Surrogate-model predictions

formula & theory & remark & work of separation per unit area [J m-2] \\
\hline
I4/mmm NbPd3(112) on R-3c IrF3(0001) & estimated r²SCAN+rVV10 & this method failed a lab check: work of separation & 2.9 \\
orthorhombic Ag$_2$SO$_4$(001) covered by trigonal Ti$_2$O(0001) & estimated r²SCAN+rVV10 & this method failed a lab check: work of separation & 3.2 \\